Estimates, from a fitted model

For each compound: ML-estimated atomic volume [Å³/atom]; ML-estimated formation enthalpy [eV/atom]; ML-estimated highest phonon frequency [cm⁻¹]; ML-estimated melting point [K]
Ba₅Ga₃ | 39.9 -0.37 140 897
NdNb0.94Ta0.06O4 | 13.30 -3.42 810 2011
LiBrO₂F₂ | 13.96 -1.13 800 435
Nb₃AgSe₂O₁₂ | 13.89 -1.96 980 1149
Gd₀.₉Sb₀.₁ | 32.0 -0.39 130 1570
Na₃Yb₂B₃O₉ (P2₁/c, #14) | 11.78 -2.93 1300 1573
H₁₂C₄AsBr | 11.17 -0.16 3200 317
ZrAs7H9Cl2 | 16.57 -0.24 1900 537
NdNaCoRuO₆ (P2₁/c, #14) | 11.32 -2.04 710 1581
CaAu | 25.0 -0.73 150 1319
P₃CuAg₂NO₁₂ | 12.55 -1.54 1500 794
Mg₂Pd | 18.45 -0.51 280 1085
CeB5 | 10.45 -0.60 1200 2918
CsNa2H4Sb2Br3 | 25.6 -0.73 1600 518
BaZr₂Ga₂Fe₂Se₁₀ | 24.5 -1.15 290 1376
PtZnO₃ | 10.66 -1.08 630 1446